Estimates from a network trained on simulations for possibly hypothetical materials:

Crystal  Space group  Case  Functional  Remark  Result
MgTiN2  Pna21  -  ML-HSE  -  predicted band gap 3.81 eV
NbPd9Sb2  P4/mmm  -  ML-r²SCAN  -  enthalpy of formation -0.36 eV atom⁻¹
amorphous Si-Ti-O-N (cation ratio Si:Ti = 55:45, N/(N+O) = 0.44)  -  -  ML-r2SCAN with HSE06's shift  a learned potential made the glass; this method failed a lab check  predicted Tauc band gap 3.36 eV
AgBa2InTe4  I-42m  Ag–Ba antisite pair, charge: 0  ML-r2SCAN+rVV10  -  site-exchange energy for two neighboring atoms 1.61 eV
ordered Al0.4In0.3Ga0.3N  P21/c  300 K  ML-r²SCAN  -  isotopically pure lattice thermal conductivity 30.1 W/mK
Sc3Au on amorphous ZrO2  -  -  ML-r²SCAN  a learned potential made the glass; this method failed a lab check  Φ_m,eff 3.59 eV
LaMgBi2  P4/mmm  -  ML-r²SCAN  -  Drude plasma frequency 5.57 eV
amorphous SnZnGaOx (Sn:Zn:Ga = 35:34:31)  -  -  ML-r2SCAN+rVV10  a learned potential made the glass  E-modulus 116 GPa
silicon ditelluride (SiTe2)  Ibam  (1 1 0) surface plane  ML-r²SCAN  -  IP 5.26 eV
Pbcn BiVO4(010) on R3m BaTiO3(11-20)  -  -  ML-r2SCAN+rVV10 with HSE06 band edges  -  VBM of BiVO4 relative to BaTiO3 -0.24 eV
NaCd13  Fm-3c  -  ML-r²SCAN  -  enthalpy of formation -0.05 eV atom⁻¹
IrRuSn2  P-3m1  -  ML-optB86b-vdW  -  enthalpy of formation -0.10 eV atom⁻¹
Ge8RhS8  Fm-3m  -  ML-r²SCAN  without LO-TO splitting  highest-frequency Γ mode without LO–TO splitting 312 cm^-1
β-AlIn0.5Ga0.5O3/β-In0.25Ga1.75O3 on β-Al0.75Ga1.25O3(010)  -  -  an ML model of a dielectric-dependent hybrid + SOC  this method failed a lab check  VBM of β-AlIn0.5Ga0.5O3 relative to β-In0.25Ga1.75O3 0.01 eV
C9H6Pb3O9  P21/m  -  ML-r2SCAN+rVV10  -  conduction-band effective mass 1.75 m0
TeH6Os2S  Cmc21  -  ML-HSE  -  predicted band gap 1.70 eV
Sc2Si4CN6 (0 0 1) surface  P21/c  from the bulk band edges  ML-r²SCAN  -  IP 5.64 eV
C12H19N3O4  Pc  -  ML-r2SCAN+rVV10  -  predicted band gap 3.53 eV
Mg0.875Cd0.125S–AlP0.5As0.5 heterointerface, (001) orientation, at the in-plane lattice constant of GaP  -  -  ML-HSE06 + SOC  this method failed a lab check  VBM of Cd0.125Mg0.875S relative to AlAs0.5P0.5 -1.77 eV
Al0.25In0.75As–Zn0.75Hg0.25Te heterointerface, (001) orientation, at the in-plane lattice constant of InAs  -  -  ML-HSE06 + SOC  this method failed a lab check  VBM of In0.75Al0.25As relative to Hg0.25Zn0.75Te -0.20 eV
gold containing dissolved ruthenium at 450 kelvin  -  -  ML-r²SCAN  -  ΔG_seg at grain boundaries -0.10 eV
Nb (110)–LaInO3 (010) interface  -  -  ML-r2SCAN+rVV10  this method failed a lab check  work of interfacial separation per unit area 3.41 J/m2
MgCdGeO4  P21/c  -  ML-HSE  -  predicted band gap 3.75 eV
Si (111)/La2Hf2O7 (110) junction  -  -  ML-r2SCAN+rVV10  this method failed a lab check  interface separation energy 1.28 J/m2